formula  symmetry  system  theory  remark  result
wurtzite-derived Zn₂PN₃  -  Zn-on-N antisite (Zn_N)  ML-r2SCAN with HSE06 band edges  further charges may be stable  charge-state transition level (0/-) referenced to the VBM 3.00 eV
niobium sodium phosphide (Nb₈NaP₅)  I422  -  ML-DFT (r2SCAN)  -  shear modulus G 96 GPa
57.3ZrO₂–30.3HfO₂–12.4La₂O₃ glass (mol%)  -  -  ML-r2SCAN+rVV10  a learned potential made the glass  density 6.70 g/cc
Fe₅₃Co₃₇Te₆B₄ glass  -  -  ML-DFT (r2SCAN)  a learned potential made the glass  density 8.02 g/cc
amorphous Te63Si37 oxide  -  -  ML-DFT (r2SCAN)  a learned potential made the glass  static relative permittivity 13.1
intermetallic FePt₂Ga(001) surface  P4/mmm  -  ML-RPBE  -  RPBE adsorption energy of H -0.23 eV
C2H4N4O  P21/c  -  ML-hybrid DFT (HSE06)  -  predicted bandgap 5.01 eV
zinc cobalt telluride (ZnCo₂Te₃)  Pbca  -  ML-r2SCAN+rVV10  -  effective mass of a hole (m*_h) 1.28 m₀
C18H8Ac2Mn4O4  P-1  -  ML-r2SCAN+rVV10  -  compression modulus 39.6 GPa
tantalum oxide (Ta₄O)  R3̄  (112̄6) face  an ML model of the study of adsorption in HSE06+D4 (starting from r2SCAN's structures)  -  energy change on hydrogen adsorption using the HSE06 hybrid functional with Grimme's D4 dispersion -1.39 eV
TaPt₂ on a SiGe(001) substrate  -  -  ML-DFT (r2SCAN)  -  γ_int 0.41 J/m^2
strontium zirconium selenide (SrZrSe₃)  Pnma  -  ML-DFT (r2SCAN)  -  Tr(κ_L)/3 of the isotopically pure material at 300 K (BTE, r2SCAN functional) 1.61 W m⁻¹ K⁻¹
Sb₁₅As₁₁Si₅S₅₃Se₁₆ glass  -  -  ML-hybrid DFT (HSE06)  a learned potential made the glass  predicted E_g excluding tail states 2.31 eV
intermetallic Sr₂Pt₄AgMn₃  P4̄m2  -  ML-DFT (r2SCAN)  -  plasma frequency 2.77 eV
Pnma Cr3C(011) on Fddd InOF(101)  -  -  ML-r2SCAN+rVV10 with HSE06 band edges  this method failed a lab check  Schottky barrier to the conduction band -0.27 eV
interface of GaAsSb (50% Sb) with GaAs, (001) orientation, at the in-plane lattice constant of InP  -  -  ML-HSE06 with spin–orbit coupling  this method failed a lab check  VBM of GaAs₀.₅Sb₀.₅ relative to GaAs 0.20 eV
Ru(0001) coating on lithium metasilicate-structured Li₂SiO₃(100)  -  -  ML-r2SCAN+rVV10 with HSE06 band edges  -  Schottky barrier to the conduction band 3.27 eV
Al₃As₂P  P1  P-site C (C_P)  ML-hybrid DFT (HSE06)  further charges may be stable  charge-state transition level (0/-) referenced to the VBM 0.04 eV
barium calcium tin selenide (BaCaSnSe₄)  Ama2  (110) face, from the bulk band edges  ML-r2SCAN+rVV10  -  IP 6.25 eV
29.2Nb₂O₅–16.8Y₂O₃–27.7HfO₂–26.3SiO₂ glass (mol%)  -  -  ML-DFT (r2SCAN)  a learned potential made the glass  static relative permittivity 16.6
scandium gallium antimonide (Sc₂GaSb)  Cmcm  -  ML-DFT (r2SCAN)  -  formation energy from the elements -0.88 eV atom⁻¹
interface of BaHf₀.₂₅Ti₀.₇₅O₃ with LaAl₀.₅Sc₀.₅O₃, (001) orientation, at the in-plane lattice constant of SrSnO₃  -  -  an ML model of a dielectric-dependent hybrid with spin–orbit coupling  this method failed a lab check  VBM of BaHf₀.₂₅Ti₀.₇₅O₃ relative to LaAl₀.₅Sc₀.₅O₃ 0.08 eV
Gd2MgSiO6  P21/c  -  ML-DFT (r2SCAN)  -  ion-clamped dielectric constant (r²SCAN) 4.01
F-43m AlP(110) on I-42d CuAlSe2(101)  -  -  ML-r2SCAN+rVV10 with HSE06 band edges  -  VBM of AlP relative to CuAlSe₂ -0.39 eV
FeMo(PO₄)₂  P2₁/m  -  ML-r2SCAN+U and HSE06  -  electronic dielectric constant 3.49
As₁₉Mg₁₇Se₆₄ glass  -  -  ML-r2SCAN+D3  a learned potential made the glass  predicted E_g excluding tail states 1.80 eV
Fe₅₃P₃₆Si₁₁ glass  -  -  ML-DFT (r2SCAN)  a learned potential made the glass; the modulus is about 15% above a fully relaxed glass's  modulus of elasticity in tension 162 GPa
thallium bismuth titanium oxide (TlBiTi₂O₆)  R3m  -  ML-DFT (r2SCAN)  -  compression modulus 85 GPa
SrMn2Sb2  I4/mmm  at 300 K  ML-r2SCAN+rVV10  -  lattice thermal conductivity without isotope scattering 1.91 W m⁻¹ K⁻¹
Mn8H8OS2  C2/c  -  ML-r2SCAN+rVV10  -  electron effective mass 2.23 m₀
ZrMo₂(111) [Fd3̄m]/TaN(100) [Fm3̄m] interface  -  -  ML-r2SCAN+rVV10  this method failed a lab check  W_sep 4.05 J/m^2
yttrium indium niobium oxide (Y₇InNb₈O₃₂)  I4̄  (001) face  ML-DFT (r2SCAN)  -  E_surf 1.06 J/m^2